ML estimates for possibly hypothetical materials (not first-principles results)

PrNiSi3 (space group Cmmm)
functional: ML-r²SCAN
λ_dip (reflectance): 458 nm

GaSm3S6 (space group #36)
functional: ML-r²SCAN
highest infrared intensity among the vibrational modes: 718 km/mol